Machine-learning estimates, not calculations

When the K interstitial directly beside substitutional Cd on the Hf site in polar orthorhombic HfO2 is calculated with ML-estimated HSE06, the complex binding energy, Cd_Hf(0) + K_i(+1) → Cd_Hf–K_i(+1) is 0.55 eV.
We ran estimated HSE06 on a nearest-neighbor pair of a Li interstitial and Te in place of one Si atom in c-Si and found that its binding energy (positive if they attract) (Te_Si(+1) + Li_i(+1) → Te_Si–Li_i(+2)) is -0.24 eV.
When a nearest-neighbor pair of a C_i interstitial and a Cr_C substitution in 4H-SiC is calculated with ML-HSE06, the binding energy associated with Cr_C(0) + C_i(-1) → Cr_C–C_i(-1) is 1.88 eV.
We ran ML-predicted HSE06 on the nearest-neighbour pair of a single Nb atom replacing Zn and one Cl atom in place of a host Te atom in zinc-blende ZnTe and found that its complex binding energy, Cl_Te(+1) + Nb_Zn(0) → Cl_Te–Nb_Zn(+1) is 0.46 eV.